According to ML-r2SCAN, MnPdPtCl₆ in P3̄1c has a me* of 2.9 m_0.
At the ML-r²SCAN with HSE06 band edges level, substitutional Mg on the Cu site in CuGaSe₂ (copper gallium diselenide) in I4̄2d (in the growth that favours it most) (remark: further charges may be stable) shows a defect formation energy E^f for a mid-gap Fermi level of 0.42 eV.
At the ML-HSE06 level, a (0001) slab of Fe₆WO₁₂ in R3̄ (from the bulk band edges) shows a valence band maximum below the vacuum level of 7.88 eV.
At the ML-HSE06 + spin-orbit coupling level, the interface of Hg₀.₆₈₇₅Cd₀.₃₁₂₅S₀.₈₁₂₅Se₀.₁₈₇₅ with In₀.₄₃₇₅Al₀.₁₈₇₅Ga₀.₃₇₅As grown on InP(110) (remark: this method failed a lab check) shows a valence-band edge of the first layer above that of the second layer of -0.51 eV.
According to ML-r2SCAN, SrHf₂O₅ in Immm (at 300 K) has a lattice thermal conductivity without isotope scattering of 3.15 W/mK.
According to ML-r²SCAN+rVV10, Ag23Cd15Be6S9 in P-4m2 has a predicted band gap of 0.00 eV.
According to ML-r²SCAN+rVV10 with HSE06 band edges, 1L SnSe contacted by NbSe₂ (remark: this method failed a lab check) has an n-type SBH of 1.55 eV.
At the ML-r2SCAN level, a (101) slab of Ti₃Sr₃Ni₄Sb₄ in Immm shows an electron work function of 3.31 eV.
According to ML-r²SCAN+U, MgNiPuO₆ in C2/c has a shear modulus μ of 59 GPa.
According to ML-r²SCAN+rVV10, Sc4Sn3In4 in R-3m has a shear modulus μ of 33.5 GPa.
At the ML-r²SCAN+rVV10 level, 1L PtTe₂ contacted by Pd(111) shows an unrelaxed interfacial cleavage energy of 1.93 J/m2.
According to ML-r2SCAN, Ba2ThPt2 in R-3m has a shear modulus μ of 8.6 GPa.